Predictions of a model fitted to DFT for possibly hypothetical materials (not first-principles results).

Cu2(SeO4)3 (R-3) by ML-r²SCAN → modulus of rigidity 30.6 GPa
stack with a mixed oxide of scandium (75%) and thorium (25%) between amorphous SiO2 and amorphous HfO2 by ML-r²SCAN (remark: a learned potential made the glass; this method failed a lab check; the HfO2 is largely crystalline) → Vth shift -0.186 V